# Output of a DFT surrogate for known or invented materials (not simulated directly)

With ML-DD-r2SCANH, we obtain for tetragonal Ba2Si9RuN14 [I4/mmm] a predicted Eg of 3.68 eV.
Calculations on alpha-Cu7PSe6 with ML-r2SCAN+rVV10 yield a hole effective mass mp* of 1.54 mₑ.
With ML-HSE06 + spin-orbit coupling, we obtain for the interface of AlxGa1−xN (x = 0.1875) with MgxZn1−xO (x = 0.375) on a (0001) Al0.375Ga0.625N substrate (remark: this method failed a lab check) a ΔEv (Al0.1875Ga0.8125N relative to Mg0.375Zn0.625O) of 0.11 eV.
Calculations on Sb61Se31Ge8 glass with ML-r2SCAN+rVV10 (remark: a learned potential made the glass) yield a modulus of elasticity in tension of 27.2 GPa.
Calculations on tetragonal Zr2Fe5Ir6Ru [P4/mmm] with ML-DFT (r2SCAN) yield a shear modulus G of 106 GPa.
With ML-GW (G0W0 from r2SCAN), we obtain for triclinic C26H20N2O2S4 [P-1] a predicted Eg of 2.97 eV.
With ML-r2SCAN+rVV10, we obtain for monoclinic K2Cd26ReTe36O8 [P2_1] a ΔEf of -0.54 eV per atom.
Calculations on amorphous S18Sb11Se71 with ML-hybrid DFT (HSE06) (remark: a learned potential made the glass) yield a predicted band gap excluding tail states of 1.95 eV.
With ML-r2SCAN+rVV10, we obtain for a Si3N4 (10-10) (P31c)/TiAl3 (112) (I4/mmm) stack (remark: this method failed a lab check) an interfacial work of separation of 2.73 J/m².
With ML-r2SCAN with HSE06's shift, we obtain for ZnO/B2O3-doped SnO2 glass (5.2 mol% ZnO and 4.2 mol% B2O3) (remark: a learned potential made the glass; this method failed a lab check) a predicted optical band gap (Tauc) of 2.29 eV.
Calculations on orthorhombic GdHf5Be2B10 [Amm2] with ML-DFT (r2SCAN) yield a predicted Eg of 0.00 eV.
With ML-r2SCAN+rVV10 with HSE06 band edges, we obtain for ZrC (100)/monolayer MoSSe (Se side down) (remark: this method failed a lab check) an n-type SBH of 0.47 eV.